Machine-learning estimates, not calculations

Crystal & Theory & Remark & Separation work [J/m²] \\
\hline
LaMg$_2$(100) [Fd$\bar{3}$m]/TiAl$_3$(001) [I4/mmm] & ML-predicted r2SCAN+rVV10 & - & 2.3 \\
NaInS$_2$(10$\bar{1}$1) [R$\bar{3}$m]/TlErS$_2$(0001) [R$\bar{3}$m] & ML-predicted r2SCAN+rVV10 & - & 0.4 \\
Ta$_2$Se(001) [P4/nmm]/Fe$_2$B(101) [I4/mcm] & ML-predicted r2SCAN+rVV10 & - & 1 \\
Pnma Co2Si(100) on Pnma NiGe(001) & ML-predicted r2SCAN+rVV10 & - & 3.6 \\
P42/mnm Ti2N(110) on Fm-3m Pt(110) & ML-predicted r2SCAN+rVV10 & - & 6.8 \\
HoTl(110) [Pm$\bar{3}$m]/CuGaS$_2$(103) [I$\bar{4}$2d] & ML-predicted r2SCAN+rVV10 & this method failed a lab check: work of separation & 2 \\
TaO$_2$(101) [P4$_2$/mnm]/Ta$_2$Si(112) [I4/mcm] & ML-predicted r2SCAN+rVV10 & - & 3.4 \\
CoSn$_2$(101) [I4/mcm]/ScAl$_3$(100) [Pm$\bar{3}$m] & ML-predicted r2SCAN+rVV10 & - & 1.7 \\